Surrogate-model predictions

calcium difluoride (CaF₂) (Fm3̄m), chlorine–fluorine defect pair (Clᵢ–Fᵢ) by ML-estimated HSE -> binding energy (positive if they attract) (Cl_i(+1) + F_i(0) → Cl_i–F_i(+1)) 0.93 eV
molybdenite (molybdenum(IV) sulfide) (P6₃/mmc), copper–oxygen defect pair (Cuᵢ–Oᵢ) by ML-predicted HSE (remark: shallow levels aren't counted) -> transition level above valence band (0/-1) 1.4 eV